Be₆Br₂₀Cs₃LiRbY (space group P1̄) / ML-DFT-HSE06 / estimated Eg: 5.48 eV
Fm3̄m Ir(111)/P4₂/mnm MgF₂(100) / ML-r2SCAN+rVV10 with HSE06 band edges (remark: this method failed a lab check) / ΦBn: 3.52 eV
bromine in molybdenum at 400 K / ML-DFT-r2SCAN / segregation free energy at grain boundaries (ΔF_seg): -1.82 eV
Mn₂MoN₄W (space group Amm2) / ML-r2SCAN+rVV10 / modulus of rigidity (G): 127 GPa
Al₂₄As₉Te₁₄Se₅₃ glass (at.%) / an ML model of a learned potential / density (d): 4.19 g/cm^3
monolayer GeS on Al(100) / ML-r2SCAN+rVV10 with HSE06 band edges (remark: this method failed a lab check) / ΦBn: 0.91 eV
HgS₄Zn₃ (space group P4̄2m) / ML-r2SCAN and r2SCAN+rVV10 / static dielectric constant κ: 10.7
(ZrO₂)₀.₅₂₃(La₂O₃)₀.₁₆₃(TiO₂)₀.₂₂₁(HfO₂)₀.₀₉₃ glass / ML-r2SCAN with HSE06's shift (remark: a learned potential made the glass; this method failed a lab check) / estimated Tauc band gap: 4.59 eV